potassium graphite (KC8); ML-r2SCAN; plasma frequency 4.3 eV
LiRaYO3 (Cmcm), Ra vacancy; ML-HSE06 (remark: further charges may be stable); transition level above valence band (+1/0) 0.4 eV
W5Mo3CoTa3 (P21/c); ML-r2SCAN; bulk modulus 269 GPa
NiHf3Ge3(1 1 0) surface (I-42m); ML-r2SCAN; work function 4.5 eV
SnYCsBr6 (P312); ML-r2SCAN+rVV10; mean electron mass 2.7 m_e
Cmcm TiSi2(001) on Fd-3m ZnGa2O4(100); ML-r2SCAN+rVV10 with HSE06 band edges (remark: this method failed a lab check); electron barrier 0.5 eV
MoRb3F8 (Cmc21); ML-r2SCAN+U and HSE06; electronic permittivity 2.2
a-Ge6In13Se81; ML-r2SCAN+rVV10 (remark: a learned potential made the glass); formation energy -0.2 eV/atom
Sc2O3 (C2/m), S atom occupying an O lattice site; ML-HSE06 (remark: further charges may be stable); transition level above valence band (0/-1) 5.1 eV
RaRe2O8 (P-3m1), (0001) surface; ML-r2SCAN+rVV10; ionization energy 8.2 eV
a-HfSiO4 with a crystalline vanadium nitride metal gate, with 2 O/nm² at the interface; ML-r2SCAN (remark: a learned potential made the glass); unrelaxed work of separation 1.8 J/m²
BaB2Se4 (Cccm), Si on B's site, in the growth that favours it most; ML-r2SCAN+rVV10 with HSE06 band edges (remark: further charges may be stable); formation energy with Fermi level in mid gap 1.2 eV
SnCd2SiAs4 (I-4), Nb atom occupying a Si lattice site; ML-r2SCAN+rVV10 with HSE06 band edges (remark: further charges may be stable); transition level above valence band (0/-1) 0.9 eV
Bi2Ag6In9As3Se15 (Cmm2), at a temperature of 300 K; ML-r2SCAN+rVV10; isotopically pure lattice thermal conductivity 0.4 W/(m K)
MoY2O6(0 0 1) surface (P2/c); ML-r2SCAN+rVV10; surface energy 1.3 J/m2
Ba5K2F12(0 0 1) surface (P1); ML-r2SCAN+rVV10; surface energy 0.4 J/m2
Cu2PtSc2 (P-62m); ML-r2SCAN; energy of formation -0.6 eV/atom
Co16In2ZrYSr6 (P312); ML-r2SCAN; energy of formation 0.0 eV/atom
Fe52Sr36W12 metallic glass; ML-r2SCAN (remark: a learned potential made the glass); formation energy 0.3 eV/atom
Ti3Pt/InAlAs2(110) Schottky junction; ML-r2SCAN; interface energy 0.4 J/m²
Ga3Nb5 (I4/mcm), one gallium and one niobium atom with their lattice sites swapped, charge: 0; ML-r2SCAN; energy to exchange two nearby atoms 2.2 eV
ScHfSnGa (Pmmm), (010) surface; ML-r2SCAN; surface energy 1.1 J/m2
a-SiO2 with a crystalline RuV metal gate; ML-r2SCAN (remark: a learned potential made the glass); unrelaxed work of separation 1.9 J/m²
PaZn2K3Se6 (C2/m); ML-r2SCAN+rVV10; estimated band gap 1.6 eV